Within ML-PBEsol, monoclinic Ti2Ge2C3 in #12 is found to have a B_0 of 168 GPa.
monoclinic SnTm2La2Te2 in #14 was studied in ML-r²SCAN, where its B_0 equals 59 GPa.
rhombohedral Ca6Nd7TiIn14O42 in #148 was studied in ML-r²SCAN, where its B_0 equals 146 GPa.
Within ML-r²SCAN, Mg16Sc7GaSb8O48 in I-42m is found to have a B_0 of 167 GPa.
Within ML-r²SCAN, hexagonal RhMgAs in #189 is found to have a B_0 of 129 GPa.
orthorhombic Hf2AlO3 in #51 was studied in ML-PBEsol, where its B_0 equals 188 GPa.
orthorhombic Ta4CaN6 in #63 was studied in ML-r²SCAN, where its B_0 equals 261 GPa.
Within ML-r²SCAN+rVV10, orthorhombic InSrBaAs2F in #19 is found to have a B_0 of 45 GPa.
monoclinic Co11Li22O20F4 in #5 was studied in ML-r²SCAN+U, where its B_0 equals 104 GPa.
orthorhombic Ag2CuAl4 in #21 was studied in ML-r²SCAN, where its B_0 equals 102 GPa.
cubic ScHO in #216 was studied in ML-r²SCAN, where its B_0 equals 155 GPa.
monoclinic Lu3LaS6 in #11 was studied in ML-r²SCAN+rVV10, where its B_0 equals 82 GPa.
Within ML-r²SCAN, rhombohedral HfCdAg2Se4 in #166 is found to have a B_0 of 71 GPa.
rhombohedral Ta4Ti3C7 in #146 was studied in ML-r²SCAN, where its B_0 equals 304 GPa.
cubic HgBa2Se3 in #205 was studied in ML-r²SCAN+rVV10, where its B_0 equals 35 GPa.
Within ML-r²SCAN, hexagonal Cr3Ti3SiAs2 in #189 is found to have a B_0 of 131 GPa.
Ta6Ti2MoPt3Au4 in Pmmm was studied in ML-r²SCAN, where its B_0 equals 218 GPa.
rhombohedral Be3Ti2Na in #160 was studied in ML-r²SCAN, where its B_0 equals 48 GPa.
SrCu7O12 in Im-3 was studied in ML-r²SCAN, where its B_0 equals 194 GPa.
orthorhombic Al7Nb3Li2O2 in #51 was studied in ML-r²SCAN, where its B_0 equals 125 GPa.
Within ML-r²SCAN+U, orthorhombic TaLu3O7 in #62 is found to have a B_0 of 168 GPa.
monoclinic ScSeS2 in #11 was studied in ML-r²SCAN+rVV10, where its B_0 equals 41 GPa.
Within ML-r²SCAN, monoclinic Sn2AgSr2 in #12 is found to have a B_0 of 41 GPa.
monoclinic In8CoZr2 in #12 was studied in ML-r²SCAN, where its B_0 equals 74 GPa.